* Y4Al3Sn (Pmmn): ML-r2SCAN density of states at the Fermi energy 0.64 per eV per atom
* MoMnSi3 (Cmcm): ML-r2SCAN density of states at the Fermi energy 0.28 per eV per atom
* Ca2AgSi (R3m): ML-r2SCAN+rVV10 density of states at the Fermi energy 0.51 per eV per atom
* Sc5Bi3 (P63/mcm): ML-r2SCAN+rVV10 density of states at the Fermi energy 0.68 per eV per atom
* Rh8Pd (I4/mmm): ML-r2SCAN density of states at the Fermi energy 1.4 per eV per atom
* Ba2NiO4 (Fd-3m): ML-r2SCAN+U density of states at the Fermi energy 0.54 per eV per atom
* Sr3LaIr8 (R3m): ML-r2SCAN density of states at the Fermi energy 0.8 per eV per atom
* Ba5Fe5Se14 (Pmmm): ML-r2SCAN+U density of states at the Fermi energy 0.18 per eV per atom
* NbW6Cr3 (P21/m): ML-r2SCAN density of states at the Fermi energy 0.45 per eV per atom
* ScCo2GeC (Cmcm): ML-r2SCAN density of states at the Fermi energy 0.34 per eV per atom
* VAl (R3m): ML-r2SCAN density of states at the Fermi energy 0.42 per eV per atom
* InGaRh3Se2 (R32): ML-r2SCAN density of states at the Fermi energy 0.49 per eV per atom
* Mn2ZrFe9 (P4/mmm): ML-r2SCAN density of states at the Fermi energy 0.7 per eV per atom
* VSb (Pmma): ML-r2SCAN density of states at the Fermi energy 0.50 per eV per atom
* Ca7Ir3 (P63mc): ML-r2SCAN density of states at the Fermi energy 0.43 per eV per atom
* MgPdPtIn (F-43m): ML-r2SCAN density of states at the Fermi energy 0.36 per eV per atom